Properties predicted by machine learning for real and hypothetical materials (not first-principles results)

| crystal | theory | electron barrier [eV] |
|---|---|---|
| film of Au(111) on Sr2TiO4(001) | ML-r2SCAN+rVV10 with HSE06 band edges | 2.09 |
| film of CoAl(110) on Ta2O5(111) | ML-r2SCAN+rVV10 with HSE06 band edges | 0.94 |
| film of Pt3Sn(111) on YF3(010) | ML-r2SCAN+rVV10 with HSE06 band edges | 4.38 |
| film of Ta(110) on BaSO4(100) | ML-r2SCAN+rVV10 with HSE06 band edges | 2.74 |
| film of Au(001) on ZnF2(100) | ML-r2SCAN+rVV10 with HSE06 band edges | 1.15 |
| film of Pt(001) on YF3(001) | ML-r2SCAN+rVV10 with HSE06 band edges | 5.38 |
| film of Au(111) on La2O3(0001) | ML-r2SCAN+rVV10 with HSE06 band edges | 3.20 |
| film of La(001) on α-cristobalite-structured SiO2(001) | ML-r2SCAN+rVV10 with HSE06 band edges | 2.37 |
| CuAu(101) on Sr-ended SrZrO3(101) (orthorhombic perovskite structure) | ML-r2SCAN+rVV10 with HSE06 band edges | 2.33 |
| film of Ru(0001) on BaF2(110) | ML-r2SCAN+rVV10 with HSE06 band edges | 3.65 |
| film of Zn(0001) on LaOCl(001) | ML-r2SCAN+rVV10 with HSE06 band edges | 1.71 |
| film of Ag(001) on zinc blende-structured BN(110) | ML-r2SCAN+rVV10 with HSE06 band edges | 1.97 |